| Crystal | Theory | Remark | Φ_Bn [eV] |
|---|---|---|---|
| Fm-3m Au(100) on Fd-3m ZnRh2O4(100) | ML-r2SCAN+rVV10 with HSE06 band edges | this method failed a lab check | 1.53 |
| cubic TiN (100) on a cubic SrSe (100) substrate | ML-r2SCAN+rVV10 with HSE06 band edges | this method failed a lab check | 0.58 |
| tetragonal ZrAl3 (001) on a cubic GaAs (100) substrate | ML-r2SCAN+rVV10 with HSE06 band edges | this method failed a lab check | 1.00 |
| tetragonal In (101) on a monoclinic Y2GeO5 (10-1) substrate | ML-r2SCAN+rVV10 with HSE06 band edges | this method failed a lab check | 1.62 |
| Fm-3m NdTe(100) on P63/mmc Li3As(10-10) | ML-r2SCAN+rVV10 with HSE06 band edges | this method failed a lab check; 4f levels left out | -0.12 |
| W (110) [Im-3m] on a rhombohedral AlF3 (01-12) substrate | ML-r2SCAN+rVV10 with HSE06 band edges | this method failed a lab check | 3.24 |
| Pnma CoB(001) on I4122 CdAs2(100) | ML-r2SCAN+rVV10 with HSE06 band edges | this method failed a lab check | 0.15 |
| Pbcn Mo2C(010) on Fd-3m ZnAl2S4(100) | ML-r2SCAN+rVV10 with HSE06 band edges | this method failed a lab check | 1.14 |
| Pbam Ti9Se2(010) on Fm-3m SrO(100), fit 2 | ML-r2SCAN+rVV10 with HSE06 band edges | this method failed a lab check | 1.04 |
| rhombohedral Bi (01-12) on a tetragonal BaS3 (001) substrate | ML-r2SCAN+rVV10 with HSE06 band edges | this method failed a lab check | 0.47 |
| orthorhombic NiGe (101) on an orthorhombic NiFe2O4 (100) [spinel (110)] substrate | ML-r2SCAN+rVV10 with HSE06 band edges | this method failed a lab check | 1.07 |
| hexagonal Ti2AlN (0001) on a monoclinic ZnAs2 (100) substrate | ML-r2SCAN+rVV10 with HSE06 band edges | this method failed a lab check | 0.51 |
| hexagonal Cr2AlC (10-10) on a rhombohedral MgPSe3 (0001) substrate | ML-r2SCAN+rVV10 with HSE06 band edges | this method failed a lab check | 1.08 |
| cubic YMg (100) on a tetragonal Ba2HfS4 (001) substrate | ML-r2SCAN+rVV10 with HSE06 band edges | this method failed a lab check | -0.95 |
| orthorhombic CuSe2 (010) on a triclinic Fe3Al2Si3 (001) substrate | ML-r2SCAN+rVV10 with HSE06 band edges | this method failed a lab check | 0.83 |
| cubic Mo (111) on a tetragonal Ag2ZnSnS4 (001) substrate | ML-r2SCAN+rVV10 with HSE06 band edges | this method failed a lab check | 0.39 |